Estimated by a model fitted to DFT

Ir(111)/Sc-terminated ScB2(11−21) (aluminium diboride structure) by estimated r2SCAN+rVV10 (remark: this method has passed no lab check, and failed one on pairs that react) -> work of separation 3.45 J/m²
Ba(110)/Mo5Si3(101) (W5Si3 structure) by estimated r2SCAN+rVV10 (remark: this method has passed no lab check, and failed one on pairs that react) -> work of separation 2.1 J/m²
P63/mcm Y5Si3(10-10) on P-6m2 NbN(10-12) by estimated r2SCAN+rVV10 -> work of separation 3.7 J/m²
Pnma PtSi(100) on R-3m RbSmO2(0001) by estimated r2SCAN+rVV10 (remark: this method failed a lab check: work of separation) -> work of separation 0.79 J/m²